Estimates for ideal, clean interfaces

tetragonal La2O2Te(101)/tetragonal PtS(100) by ML-estimated r2SCAN+rVV10 => work per unit area to separate the interface into two free surfaces 1.6 J/m^2
Pm-3m AuZn(110) on P63/mmc La(0001) by ML-estimated r2SCAN+rVV10 => work per unit area to separate the interface into two free surfaces 2.6 J/m^2